{"compound": "Pb2CdO2BrCl", "space_group": "Cm", "system": "(111)-oriented surface", "method": "ML-r²SCAN+rVV10", "ionization potential [eV]": 5.9}
{"compound": "WCoP glass (atomic ratio W:Co:P = 67:11:22)", "method": "ML-r2SCAN", "remark": "a learned potential made the glass", "formation energy [eV/atom]": 0.1}